Estimates only: a machine-learned model predicted what each named method would give, and no value below is a calculation or measurement. Some random noise has been added.

According to ML-predicted hybrid DFT (HSE06), the complex binding energy (neutral defects, energy released on pairing) for Al incorporated on the Ge sublattice paired with Ag incorporated on the Ge sublattice (Al_Ge–Ag_Ge) in rutile GeO₂ (P4₂/mnm, No. 136) equals 0.4 eV.
The value we adopt for the ML-predicted hybrid DFT (HSE06) binding energy (cost of moving the two defects far apart, all species neutral) of monolayer WSe2 with O at a site normally held by Se sitting right next to substitutional Sb on the W site is 0.7 eV.
The ML-predicted hybrid DFT (HSE06) result for the binding energy (neutral pair from neutral constituents, > 0 is attractive) of Ni substituting for Be complexed with the S interstitial in wurtzite BeO (P6_3mc, no. 186) is about 7.72 eV.
Checked the ML-predicted hybrid DFT (HSE06) binding energy (positive if they attract) (between neutral defects) for the (Re_N + V_N) complex in sinoite (Si2N2O) and got 2.26 eV.
The ML-predicted hybrid DFT (HSE06) number for the binding energy (positive if they attract) (between neutral defects) of a Cl dopant on a N site paired with interstitial Mo (Cl_N–Mo_i) in GaN is 0.56 eV.
What does ML-predicted hybrid DFT (HSE06) give for the binding energy for neutral pair from neutral constituents (energy released on pairing) of a silver–nickel defect pair (Ag_i–Ni_i) in cubic yttria (Ia-3)? 0.9 eV.
Our ML-predicted hybrid DFT (HSE06) estimate of the binding energy (positive if they attract) (between neutral defects) for a complex of a Fe dopant on an Y site and a Co interstitial defect (Fe_Y–Coᵢ) in C-type Y₂O₃ is 2.8 eV.
The ML-predicted hybrid DFT (HSE06) result for the binding energy (positive if they attract) (between neutral defects) of the Hf interstitial neighboring a S atom occupying an As lattice site (Hf_i–S_As) in cubic BAs (No. 216) is 1.4 eV.
The ML-predicted hybrid DFT (HSE06) functional places the association energy for neutral defects (isolated defects minus complex) for Bi on O's site next to interstitial Ni in rutile TiO2 (P42/mnm) at 2.4 eV.
The ML-predicted hybrid DFT (HSE06) functional places the association energy (positive = bound) for neutral pair from neutral constituents for the Cr-Y pair (Cr_Ti–Y_Ti) in tetragonal strontium titanate (I4/mcm) at 0.4 eV.
